Estimated by a model fitted to DFT

monoclinic ZrO2, vacancy-mediated Se diffusion on the O sublattice, neutral / estimated r²SCAN / migration barrier 2.77 eV
θ-Al2O3, Nb_i diffusion, +5 charge state / ML-predicted r²SCAN / migration barrier 2.08 eV
4H-SiC, Co_i diffusion, neutral / ML-predicted r²SCAN / migration barrier 1.36 eV
rutile SnO2, Ta_i diffusion, +1 charge state / surrogate r²SCAN / migration barrier 1.47 eV
Au, vacancy-mediated Nb diffusion on the Au sublattice / surrogate r²SCAN / migration barrier 0.58 eV